These calculated values have been blurred a little, so none is exact

TiO2 in P42/mnm, Y migration by the vacancy mechanism, rutile, on Ti's site, paired with a vacancy of Ti, charge -5; approximate DFT-r2SCAN (remark: The guest and the vacancy have formal charges of one sign, so they may repel, and be kept together only by the definition); [0 0 1] migration barrier 2.41 eV
HfZrO4 in Pc, Sc on Hf's site next to Sr on Hf's site, an ordered alloy; approximate DFT-HSE06; acceptor ionization energy (0/1-) 0.82 eV
h-BN in P63/mmc, Be on B's site next to Si on B's site; approximate DFT-HSE06; binding energy for Fermi level at the valence band maximum (positive = bound) 0.62 eV
baddeleyite-type HfO₂, Ba–W defect pair (Ba(Hf)–W(Hf)); approximate DFT-HSE06; binding energy for Ba(Hf)[2-] + W(Hf)[2+] -> (Ba(Hf)–W(Hf))[0] (positive = bound) 1.29 eV
ZB GaAs, N–N defect pair (N(As)–N(As)); approximate DFT-HSE06; binding energy for N(As)[0] + N(As)[0] -> (N(As)–N(As))[0] (positive = bound) -0.48 eV
diamond cubic Si in Fd-3m, Zn on Si's site next to interstitial Co; approximate DFT-HSE06; binding energy for Zn(Si)[0] + Coᵢ[1+] -> (Zn(Si)–Coᵢ)[1+] (positive = bound) 0.35 eV
wurtzite AlN in P63mc, vacancy of N next to interstitial H; approximate DFT-HSE06 (remark: at or just beyond a band edge in HSE06); charge-state transition level (2-/3-) referenced to the VBM 6.04 eV
zinc-blende InP, migration of the Ca(In)–V(In) pair, q = -4; approximate DFT-HSE06 (remark: The guest and the vacancy have formal charges of one sign, so they may repel, and be kept together only by the definition); barrier to long-range migration in three dimensions 1.92 eV
zircon-type ZrSiO₄, F–N defect pair (F(O)–N(O)); approximate DFT-HSE06 (remark: the host may rearrange around F_O–N_O(-2)); charge-state transition level (0/2-) referenced to the VBM 5.92 eV
4H-SiC, Cl–Ga defect pair (Cl(C)–Ga(Si)); approximate DFT-HSE06; charge-state transition level (1-/2-) referenced to the VBM 3.66 eV
zinc-blende GaSb, Auᵢ diffusion, q = +1; approximate DFT-HSE06; barrier to long-range migration in three dimensions 0.7 eV
fcc Au, migration of the Mo(Au)–V(Au) pair; approximate DFT-r2SCAN; barrier to long-range migration in three dimensions 1.28 eV
monoclinic ZrO2 in P21/c, Hf on Zr's site next to Ti on Zr's site; approximate DFT-HSE06; binding energy for Hf(Zr)[0] + Ti(Zr)[1+] -> (Hf(Zr)–Ti(Zr))[1+] (positive = bound) -0.28 eV
α-quartz SiO2 in P3221, S on O's site next to interstitial H; approximate DFT-HSE06; charge-state transition level (1+/1-) referenced to the VBM 5.14 eV
rhombohedral LaAlO₃ in R3̄c, N–vacancy defect pair (N(O)–V(O)); approximate DFT-HSE06 (remark: N_O–v_O(+5) may not be converged); binding energy for N(O)[3+] + V(O)[2+] -> (N(O)–V(O))[5+] (positive = bound) -0.73 eV
C in Fd3̄m, Al–As defect pair (Al(C)–As(C)); approximate DFT-HSE06; charge-state transition level (2+/1+) referenced to the VBM 0.42 eV
α-CaF₂, La–vacancy defect pair (La(Ca)–V(Ca)); approximate DFT-HSE06 (remark: the host may rearrange around La_Ca–v_Ca(+1)); charge-state transition level (1+/0) referenced to the VBM 1.18 eV
2H-MoS₂, F–F defect pair (F(S)–F(S)); approximate DFT-HSE06; charge-state transition level (1+/0) referenced to the VBM 0.9 eV
α-Al₂O₃ in R3̄c, C–F defect pair (C(O)–F(O)); approximate DFT-HSE06 (remark: C_O–F_O(-1) has rearranged away from the named sites); charge-state transition level (1-/3-) referenced to the VBM 7.63 eV
rutile SnO₂, Ta–H defect pair (Ta(Sn)–Hᵢ); approximate DFT-HSE06; binding energy for Fermi level at the conduction band minimum (positive = bound) -0.24 eV
Y2O3 in Ia-3, Ta migration by the interstitial mechanism, bixbyite, charge +2, unpaired electrons: 3; approximate DFT-HSE06 (remark: If the spin changes on the way, to 1 unpaired electrons, the barrier in r2SCAN could be as low as 2.12 eV; If the spin changes on the way, to 1 unpaired electrons, the barrier in HSE06 could be as low as 2.26 eV); barrier to long-range migration in three dimensions 2.68 eV
diamond-cubic Ge, As–C defect pair (As(Ge)–C(Ge)); approximate DFT-HSE06; binding energy for neutral defects (positive = bound) 0.14 eV
rhombohedral YOF, Bᵢ diffusion, q = +3; approximate DFT-r2SCAN (remark: In r2SCAN a form with the displaced host atom further from the guest, or the host further rearranged, lies up to 0.2 eV below the lowest compact form; In r2SCAN the search met a form with two or more host atoms on other elements' sites, 1.2 eV under the path's top); E_m in the (0 0 1) plane 0.92 eV
wurtzite GaN in P6₃mc, C–Ge defect pair (C(N)–Ge(Ga)); approximate DFT-HSE06; charge-state transition level (1+/0) referenced to the VBM -0.02 eV
tetragonal SrTiO3 in I4/mcm, Mg on Ti's site next to Nb on Ti's site; approximate DFT-HSE06 (remark: sensitive to the host's soft mode; the perfect host can distort, which the reference lacks); binding energy for Mg(Ti)[2-] + Nb(Ti)[1+] -> (Mg(Ti)–Nb(Ti))[1-] (positive = bound) -0.22 eV
CuAu-I ordered InGaAs2 in P-4m2, Si on In's site next to Zn on Ga's site, an ordered alloy; approximate DFT-HSE06; binding energy for Fermi level at the valence band maximum (positive = bound) 0.39 eV
cuprite (Cu₂O), N–Na defect pair (N(O)–Na(Cu)); approximate DFT-HSE06; binding energy for Fermi level at the conduction band minimum (positive = bound) -0.82 eV
wurtzite ZnO, Al–Mg defect pair (Al(Zn)–Mg(Zn)); approximate DFT-HSE06; binding energy for Al(Zn)[1+] + Mg(Zn)[0] -> (Al(Zn)–Mg(Zn))[1+] (positive = bound) -0.28 eV
zinc-blende ZnS, Ruᵢ diffusion, q = +2; approximate DFT-r2SCAN (remark: If the spin changes on the way, to 2 unpaired electrons, the barrier in r2SCAN in the smaller cell could be as low as 1.80 eV; If the spin changes on the way, to 4 unpaired electrons, the barrier in r2SCAN could be as low as 1.71 eV; If the spin changes on the way, to 4 unpaired electrons, the barrier in HSE06 could be as low as 1.87 eV); barrier to long-range migration in three dimensions 2.57 eV
α-quartz GeO₂ in P3₁21, Al–vacancy defect pair (Al(Ge)–V(O)); approximate DFT-HSE06; acceptor ionization energy (0/1-) 3.6 eV
2H-WS2 in P63/mmc, Mo on W's site next to a vacancy of W; approximate DFT-HSE06; charge-state transition level (1-/2-) under the CBM 0.77 eV
zinc-blende CdTe in F4̄3m, vacancy–vacancy defect pair (V(Cd)–V(Cd)); approximate DFT-HSE06 (remark: v_Cd–v_Cd can rearrange into a lower defect); binding energy for V(Cd)[2-] + V(Cd)[0] -> (V(Cd)–V(Cd))[2-] (positive = bound) 0.27 eV